monoclinic TlTaSiO6 [Pc]; ML-DFT-r2SCAN; hole mass 2.78 m_e
monoclinic Na3Ce3Si3W6O28 [Pc]; ML-r2SCAN+U; hole mass 13.6 m_e
rhombohedral ordered ZnTe0.2S0.8 [R3m]; ML-DFT-r2SCAN; hole mass 0.55 m_e
Fr4SbRhI3Cl9 [P4/mmm]; ML-r2SCAN+rVV10; hole mass 1.77 m_e
monoclinic Ca3Si4P6 [P21/m]; ML-DFT-r2SCAN; hole mass 0.59 m_e
ScAgSnSe3 [P21/m]; ML-r2SCAN+rVV10; hole mass 0.69 m_e
cubic Rb6Sb5ClO11 [F-43m]; ML-r2SCAN+rVV10; hole mass 5.5 m_e
Cu7Ni3Mo3O19 [P21/c]; ML-r2SCAN+U; hole mass 11.0 m_e
orthorhombic Li2CuAl4Si4O16 [Iba2]; ML-DFT-r2SCAN; hole mass 16.4 m_e
LaSc3SeS3I4 [I4mm]; ML-r2SCAN+rVV10; hole mass 0.87 m_e
monoclinic CSO3ClF3 [P21/c]; ML-r2SCAN+rVV10; hole mass 14.2 m_e
orthorhombic AsSeF5 [Immm]; ML-DFT-r2SCAN; hole mass 1.00 m_e
cubic CaB2TeO6 [P4332]; ML-DFT-r2SCAN; hole mass 6.2 m_e
orthorhombic Sn2SiSe6 [Ibam]; ML-r2SCAN+rVV10; hole mass 1.43 m_e
monoclinic CsRbNi(CN)4 [C2/c]; ML-DFT-r2SCAN; hole mass 11.1 m_e
TlEuW2O8 [Pbcn]; ML-DFT-r2SCAN; hole mass 4.2 m_e
monoclinic Ba2SiO2S2 [P21/m]; ML-r2SCAN+rVV10; hole mass 1.48 m_e
LiSn2(AsO4)3 [R-3c]; ML-r2SCAN+rVV10, averaged at 300 K; mean hole mass 2.74 mₑ
rhombohedral Mg3WO6 [R-3]; ML-DFT-r2SCAN; hole mass 4.6 m_e
monoclinic Na2PbIn2O6 [C2/m]; ML-DFT-r2SCAN; hole mass 4.0 m_e
monoclinic C4H12KCsN2O8S4 [C2/c]; ML-r2SCAN+rVV10; hole mass 20.7 m_e
triclinic NbGeSCl2 [P-1]; ML-r2SCAN+rVV10; hole mass 2.61 m_e
monoclinic KNa2TlCl4 [P2/m]; ML-r2SCAN+rVV10; hole mass 1.65 m_e
triclinic Ba4SnSb2H6 [P-1]; ML-r2SCAN+rVV10; hole mass 0.72 m_e